Neural-network predictions for real and hypothetical materials (not simulated directly)

[ML-r2SCAN+rVV10] amorphous Cu37Al29Hf25Si9 oxide (remark: a learned potential made the glass): mass density = 5.91 g/cm^3
[ML-r2SCAN+rVV10] non-crystalline Te–Ba–Zr–O (20.2 at.% Te, 14.5 at.% Ba, 3.4 at.% Zr and 61.8 at.% O) (remark: a learned potential made the glass): mass density = 5.26 g/cm^3
[ML-r2SCAN+rVV10] amorphous Sb18Ge7Se75 (remark: a learned potential made the glass): mass density = 4.70 g/cm^3
[ML-r2SCAN+rVV10] non-crystalline Sn–Al–Bi–Zr–O (15.2 at.% Sn, 9.4 at.% Al, 8 at.% Bi, 3.6 at.% Zr and 63.8 at.% O) (remark: a learned potential made the glass): mass density = 6.27 g/cm^3
[ML-r2SCAN+rVV10] non-crystalline InSeS (atomic ratio In:Se:S = 39:57:4) (remark: a learned potential made the glass): mass density = 5.50 g/cm^3
[ML-r2SCAN] amorphous Co53Fe25Nb16Y6 (remark: a learned potential made the glass): mass density = 8.14 g/cm^3
[ML-r2SCAN+rVV10] non-crystalline Al–La–Ti–Si–O (11.5 at.% Al, 11.1 at.% La, 8.2 at.% Ti, 6.3 at.% Si and 62.9 at.% O) (remark: a learned potential made the glass): mass density = 4.31 g/cm^3
[ML-r2SCAN+rVV10] non-crystalline Al–Nb–O (18.6 at.% Al, 15.3 at.% Nb and 66.1 at.% O) (remark: a learned potential made the glass): mass density = 3.99 g/cm^3
[ML-r2SCAN] a-CuCoZrAl (atomic ratio Cu:Co:Zr:Al = 40:32:17:11) (remark: a learned potential made the glass): mass density = 7.75 g/cm^3
[ML-r2SCAN+rVV10] amorphous In47Si37As16 oxide (remark: a learned potential made the glass): mass density = 4.72 g/cm^3
[ML-r2SCAN] a-FeWGe (atomic ratio Fe:W:Ge = 83:6:11) (remark: a learned potential made the glass): mass density = 8.62 g/cm^3
[ML-r2SCAN] amorphous Ta79Si21 (remark: a learned potential made the glass): mass density = 14.37 g/cm^3
[ML-r2SCAN+rVV10] non-crystalline Zn–Al–O (42.1 at.% Zn, 6.3 at.% Al and 51.6 at.% O) (remark: a learned potential made the glass): mass density = 5.13 g/cm^3
[ML-r2SCAN+rVV10] non-crystalline Hf–Lu–Si–Al–O (17.7 at.% Hf, 7.8 at.% Lu, 5.7 at.% Si, 4.2 at.% Al and 64.7 at.% O) (remark: a learned potential made the glass): mass density = 7.68 g/cm^3
[ML-r2SCAN+rVV10] non-crystalline In–Ga–Si–O (28.6 at.% In, 9.5 at.% Ga, 1.6 at.% Si and 60.3 at.% O) (remark: a learned potential made the glass): mass density = 6.36 g/cm^3
[ML-r2SCAN+rVV10] non-crystalline AsSbTe (atomic ratio As:Sb:Te = 20:39:41) (remark: a learned potential made the glass): mass density = 5.81 g/cm^3
[ML-r2SCAN+rVV10] non-crystalline Zn–Lu–O (26.2 at.% Zn, 19 at.% Lu and 54.8 at.% O) (remark: a learned potential made the glass): mass density = 7.46 g/cm^3
[ML-r2SCAN+rVV10] amorphous Te88Al12 oxynitride with 48% N (remark: a learned potential made the glass): mass density = 4.99 g/cm^3
[ML-r2SCAN+rVV10] non-crystalline Si–Y–B–O (18.5 at.% Si, 12 at.% Y, 5.8 at.% B and 63.7 at.% O) (remark: a learned potential made the glass): mass density = 3.35 g/cm^3
[ML-r2SCAN+rVV10] non-crystalline Ta–Bi–Hf–O (14.3 at.% Ta, 9.8 at.% Bi, 8.5 at.% Hf and 67.4 at.% O) (remark: a learned potential made the glass): mass density = 8.52 g/cm^3
[ML-r2SCAN+rVV10] non-crystalline La27.6Ga8.4In4O60 (remark: a learned potential made the glass): mass density = 6.09 g/cm^3
[ML-r2SCAN+rVV10] non-crystalline Ti–Ga–Si–O (19.6 at.% Ti, 9.8 at.% Ga, 5.6 at.% Si and 65 at.% O) (remark: a learned potential made the glass): mass density = 3.88 g/cm^3
[ML-r2SCAN+rVV10] non-crystalline GeSiSe (atomic ratio Ge:Si:Se = 43:29:28) (remark: a learned potential made the glass): mass density = 4.26 g/cm^3
[ML-r2SCAN+rVV10] amorphous Si8Ge3Se55Te34 (remark: a learned potential made the glass): mass density = 4.65 g/cm^3
[ML-r2SCAN+rVV10] non-crystalline Zr–Al–O (21.4 at.% Zr, 14.3 at.% Al and 64.3 at.% O) (remark: a learned potential made the glass): mass density = 4.74 g/cm^3
[ML-r2SCAN] amorphous Fe48Co37Ta8Cr7 (remark: a learned potential made the glass): mass density = 9.13 g/cm^3
[ML-r2SCAN+rVV10] amorphous Sr47Si41W12 oxide (remark: a learned potential made the glass): mass density = 4.14 g/cm^3
[ML-r2SCAN+rVV10] amorphous Al49Hf37Mg14 oxide (remark: a learned potential made the glass): mass density = 6.03 g/cm^3
[ML-r2SCAN+rVV10] non-crystalline Te–W–O (28.2 at.% Te, 3.8 at.% W and 67.9 at.% O) (remark: a learned potential made the glass): mass density = 5.79 g/cm^3
[ML-r2SCAN+rVV10] non-crystalline Zn–Si–O (39.5 at.% Zn, 7 at.% Si and 53.5 at.% O) (remark: a learned potential made the glass): mass density = 4.94 g/cm^3
[ML-r2SCAN+rVV10] amorphous P27Ag8S65 (remark: a learned potential made the glass): mass density = 2.82 g/cm^3
[ML-r2SCAN] amorphous Fe74Nb11B15 (remark: a learned potential made the glass): mass density = 7.63 g/cm^3